Values estimated by a neural network:

Within ML-r2SCAN with HSE06 band edges, the Ga_{Ti} defect in CaZn11Ti24O60 (space group Imm2) (remark: further charges may be stable) is found to have a (-/0) level relative to the valence band maximum of 0.9 eV.

Within ML-r²SCAN, the (1-11) surface of Ge22B20Ir3F3 (space group P-1) is found to have a surface formation energy of 1.3 J m⁻².

Within ML-HSE06, EuGa(BO3)2 (space group R-3) is found to have a high-frequency dielectric constant of 3.5.

Within ML-HSE06, C18H14MnN8O4 (space group P-1) is found to have an estimated band-gap energy of 2.8 eV.